Machine-learning estimates, not calculations

Pd(111) on AlN(11−20) (wurtzite structure) | ML-predicted r²SCAN+rVV10 (remark: this method failed its lab check) | work of interfacial separation per unit area: 2.3 J/m2